Estimates for ideal, clean interfaces

Q: What does surrogate r2SCAN+rVV10 give for Cu(110) on top of hexagonal MoS2(0001) (remark: this method failed a lab check: work of separation)?
A: The ideal work of separation is 1.16 J/m2.

Q: What does surrogate r2SCAN+rVV10 give for TaSi2(0001) on top of SrCuAs(0001) (remark: this method failed a lab check: work of separation)?
A: The ideal work of separation is 1.08 J/m2.

Q: What does surrogate r2SCAN+rVV10 give for InP(111)A on top of BeTe(111)A?
A: The ideal work of separation is 1.29 J/m2.

Q: What does surrogate r2SCAN+rVV10 give for Ta2N(10-10) on top of NbB2(11-20)?
A: The ideal work of separation is 4.2 J/m2.

Q: What does surrogate r2SCAN+rVV10 give for TiN(001) on NaF(110) (rock salt structure) (remark: this method failed a lab check: a work of adhesion's change between two substrates)?
A: The ideal work of separation is 0.72 J/m2.

Q: What does surrogate r2SCAN+rVV10 give for P-421c Pd4Se(100) on Pnma SrRuO3(100)?
A: The ideal work of separation is 2.06 J/m2.

Q: What does surrogate r2SCAN+rVV10 give for Cr2AlC(0001) on top of WN(10-10)?
A: The ideal work of separation is 3.76 J/m2.

Q: What does surrogate r2SCAN+rVV10 give for Pm(0001) on top of tetragonal GeO2(110) (remark: this method failed a lab check: work of separation)?
A: The ideal work of separation is 2.72 J/m2.

Q: What does surrogate r2SCAN+rVV10 give for YOF(01-12) on top of CdTe(110)?
A: The ideal work of separation is 0.4 J/m2.

Task: estimate the surrogate r2SCAN+rVV10 result for NbSi2(10-10) on top of Ru2B3(10-12).
Answer: ideal work of separation 4.09 J/m2

Q: What does surrogate r2SCAN+rVV10 give for Pa-3 PdSb2(111) on Pmmn RuB2(100)?
A: The ideal work of separation is 2.72 J/m2.

Task: estimate the surrogate r2SCAN+rVV10 result for Ibam SiSe2(010) on Fd-3m Si(100).
Answer: ideal work of separation 0.4 J/m2

Q: What does surrogate r2SCAN+rVV10 give for Pm-3m MgPd(111) on Pm-3m VTc(100)?
A: The ideal work of separation is 3.74 J/m2.

Q: What does surrogate r2SCAN+rVV10 give for Fm-3m ErSb(100) on I41/amd Mo2N(101)?
A: The ideal work of separation is 2.8 J/m2.

Q: What does surrogate r2SCAN+rVV10 give for Fm-3m CsF(110) on C2/m BaBiO3(111)?
A: The ideal work of separation is 0.89 J/m2.

Task: estimate the surrogate r2SCAN+rVV10 result for P6/mmm TaB2(0001) on Pnma YScO3(001) (remark: this method failed a lab check: work of separation).
Answer: ideal work of separation 2.37 J/m2

Task: estimate the surrogate r2SCAN+rVV10 result for BaSnF6(01-12) on top of AgLaOS(102).
Answer: ideal work of separation 0.59 J/m2

Task: estimate the surrogate r2SCAN+rVV10 result for AuSn(10-11) on top of Ni3Sn4(100).
Answer: ideal work of separation 2.2 J/m2

Q: What does surrogate r2SCAN+rVV10 give for MgAu(110) on top of Tm2O2S(0001) (remark: this method failed a lab check: work of separation)?
A: The ideal work of separation is 1.34 J/m2.

Q: What does surrogate r2SCAN+rVV10 give for ScAl3(110) on top of AlAs(100) (remark: this method failed a lab check: work of separation)?
A: The ideal work of separation is 1.95 J/m2.

Task: estimate the surrogate r2SCAN+rVV10 result for ZnO(11-20) on top of CsS(011).
Answer: ideal work of separation 0.6 J/m2

Task: estimate the surrogate r2SCAN+rVV10 result for Ca3AsN(100) on top of GaP(110).
Answer: ideal work of separation 0.71 J/m2

Task: estimate the surrogate r2SCAN+rVV10 result for Tc(10-10) on top of MnBi(10-10).
Answer: ideal work of separation 2.64 J/m2

Task: estimate the surrogate r2SCAN+rVV10 result for YAg(100) on top of K2Se3(100) (remark: this method failed a lab check: work of separation).
Answer: ideal work of separation 3.33 J/m2